Al<sub>4</sub>SnO<sub>7</sub> (Pmn2<sub>1</sub>), interstitial bromine by ML-r²SCAN, against HSE06's band edges => defect's deepest level, from the nearer band edge 1.94 eV
Mg<sub>2</sub>SiO<sub>4</sub> (Imma), niobium-for-silicon substitution by ML-r²SCAN, against HSE06's band edges => defect's deepest level, from the nearer band edge 2.40 eV
MgCdGe<sub>2</sub>As<sub>4</sub> (I-4), interstitial hydrogen by ML-r²SCAN+rVV10, against HSE06's band edges => defect's deepest level, from the nearer band edge 0.244 eV
Mg2Ti3O8 (P63mc), interstitial Au by ML-r²SCAN, against HSE06's band edges => defect's deepest level, from the nearer band edge 1.58 eV
LiYTe<sub>2</sub> (R-3m), copper-for-lithium substitution by ML-r²SCAN+rVV10, against HSE06's band edges => defect's deepest level, from the nearer band edge 0.280 eV
BeS (F-43m), Ge on S's site by ML-r²SCAN, against HSE06's band edges => defect's deepest level, from the nearer band edge 1.89 eV
Bi<sub>2</sub>O<sub>2</sub>(SeO<sub>3</sub>) (Aem2), lead-for-bismuth substitution by ML-r²SCAN+rVV10, against HSE06's band edges => defect's deepest level, from the nearer band edge 1.05 eV
HfSi<sub>2</sub>O<sub>6</sub> (C2/c), interstitial oxygen by ML-r²SCAN, against HSE06's band edges => defect's deepest level, from the nearer band edge 3.06 eV
RbAcMo<sub>2</sub>O<sub>8</sub> (P4/nnc), copper-for-actinium substitution by ML-r²SCAN, against HSE06's band edges => defect's deepest level, from the nearer band edge 1.99 eV
Cd4Se3S (Pmn21), Sb on Se's site by ML-r²SCAN+rVV10, against HSE06's band edges => defect's deepest level, from the nearer band edge 0.77 eV
CsAlAs2SeS4 (P1), Ge on As's site by ML-r²SCAN, against HSE06's band edges => defect's deepest level, from the nearer band edge 1.26 eV
Cu<sub>2</sub>BeSnSe<sub>4</sub> (I-4), interstitial chlorine by ML-r²SCAN, against HSE06's band edges => defect's deepest level, from the nearer band edge 0.457 eV
Zn2Mn8PoTe9 (Pm), interstitial Ni by ML-r²SCAN+rVV10, against HSE06's band edges => defect's deepest level, from the nearer band edge 0.463 eV
NbO<sub>2</sub> (P2<sub>1</sub>/c), interstitial hydrogen by ML-r²SCAN, against HSE06's band edges => defect's deepest level, from the nearer band edge 0.188 eV
SrSiO3 (Pm-3m), Fe on Si's site by ML-r²SCAN, against HSE06's band edges => defect's deepest level, from the nearer band edge 1.38 eV
GeAs<sub>4</sub>Te<sub>7</sub> (P-3m1), antimony-for-tellurium substitution by ML-r²SCAN+rVV10, against HSE06's band edges => defect's deepest level, from the nearer band edge 0.092 eV
C<sub>7</sub>H<sub>7</sub>IN<sub>2</sub>O (C2/c), vacant oxygen site by ML-r²SCAN, against HSE06's band edges => defect's deepest level, from the nearer band edge 1.32 eV
Ho3TaO7 (P1), interstitial Ho by ML-r²SCAN, against HSE06's band edges (remark: 4f levels left out) => defect's deepest level, from the nearer band edge 1.59 eV
RbErZnSe<sub>3</sub> (Cmcm), bismuth-for-selenium substitution by ML-r²SCAN+rVV10, against HSE06's band edges (remark: 4f levels left out) => defect's deepest level, from the nearer band edge 1.30 eV
BaTe2O6 (Cmcm), Bi on Te's site by ML-r²SCAN, against HSE06's band edges => defect's deepest level, from the nearer band edge 1.10 eV
Mg<sub>2</sub>Zn<sub>2</sub>TeS<sub>3</sub> (C2), arsenic-for-tellurium substitution by ML-r²SCAN, against HSE06's band edges => defect's deepest level, from the nearer band edge 1.13 eV
Ag2HgSnTeS3 (Cm), interstitial H by ML-r²SCAN+rVV10, against HSE06's band edges => defect's deepest level, from the nearer band edge 0.104 eV
Sr<sub>3</sub>MoO<sub>6</sub> (R-3), bismuth-for-molybdenum substitution by ML-r²SCAN, against HSE06's band edges => defect's deepest level, from the nearer band edge 1.66 eV
ZnGa<sub>2</sub>SnP<sub>4</sub> (I-42m), boron-for-phosphorus substitution by ML-r²SCAN, against HSE06's band edges => defect's deepest level, from the nearer band edge 0.61 eV
Ba<sub>2</sub>Li<sub>2</sub>S<sub>3</sub> (C2/m), interstitial bromine by ML-r²SCAN+rVV10, against HSE06's band edges => defect's deepest level, from the nearer band edge 1.35 eV
W<sub>2</sub>NCl<sub>9</sub> (P2<sub>1</sub>/c), interstitial lithium by ML-r²SCAN+rVV10, against HSE06's band edges => defect's deepest level, from the nearer band edge 0.77 eV
olivine Er<sub>2</sub>ZnS<sub>4</sub>, calcium-for-erbium substitution by ML-r²SCAN, against HSE06's band edges (remark: 4f levels left out) => defect's deepest level, from the nearer band edge 0.403 eV
AlF<sub>3</sub> (Cmcm), interstitial hydrogen by ML-r²SCAN, against HSE06's band edges => defect's deepest level, from the nearer band edge 3.20 eV
HgZn3S4 (Pmn21), P on S's site by ML-r²SCAN, against HSE06's band edges => defect's deepest level, from the nearer band edge 0.72 eV
Cu2ZnSiSe3S (Cm), Bi on Si's site by ML-r²SCAN, against HSE06's band edges => defect's deepest level, from the nearer band edge 0.80 eV
Li<sub>7</sub>TaO<sub>6</sub> (R3), technetium-for-tantalum substitution by ML-r²SCAN, against HSE06's band edges => defect's deepest level, from the nearer band edge 2.80 eV
Cu<sub>2</sub>ZnIn<sub>2</sub>S<sub>5</sub> (Cm), fluorine-for-sulfur substitution by ML-r²SCAN, against HSE06's band edges => defect's deepest level, from the nearer band edge 0.281 eV